Machine-learning estimates, not calculations

Formula  Space group  System  Functional  Result
bixbyite Sc₂O₃  -  pair made of scandium-site titanium and scandium-site gallium  surrogate HSE06  binding energy of the complex ((Ga_Sc-Ti_Sc)⁻¹ from Ga_Sc⁰ + Ti_Sc⁻¹, isolated defects minus complex) 0.14 eV
4H-SiC  P63mc  Sn on C's site next to interstitial O  ML-HSE06  binding energy of the complex ((Sn_C-Oᵢ)⁺² from Sn_C⁺¹ + Oᵢ⁺¹, isolated defects minus complex) 1.15 eV
wurtzite GaN  P6₃mc  pair made of lithium at an interstitial site and a gallium-on-nitrogen antisite defect  ML-estimated HSE06  binding energy of the complex ((Ga_N-Liᵢ)⁻¹ from Ga_N⁻² + Liᵢ⁺¹, isolated defects minus complex) 1.4 eV
monoclinic Ga₂O₃  -  pair made of gallium-site zirconium and gallium-site zirconium  surrogate HSE06  binding energy of the complex (neutral pair from neutral constituents, isolated defects minus complex) -0.31 eV